Machine-learning estimates, not calculations

Calculations on Pt on C's site next to interstitial Cr in 4H-SiC with ML-predicted HSE06 yield a stabilization energy of the pair in Pt_C(0) + Cr_i(+1) → Pt_C–Cr_i(+1) of 1.42 eV.
Calculations on an As atom occupying an O site next to a Cu_i interstitial in monoclinic HfO2 (space group P21/c) with ML-HSE06 yield a binding energy (positive if they attract) (As_O(+5) + Cu_i(+3) → As_O–Cu_i(+8)) of -1.58 eV.
Calculations on the F_O-Li_Al pair in α-Al2O3 with ML-predicted HSE06 (remark: shallow levels aren't counted) yield a +1/0 ionization level above the VBM of 0.88 eV.
With surrogate HSE06, we obtain for the nearest-neighbour configuration of a single Mn atom replacing Zr and Zn substituting for Zr in monoclinic ZrO2 an association energy for Mn_Zr(0) + Zn_Zr(-2) → Mn_Zr–Zn_Zr(-2) of 0.26 eV.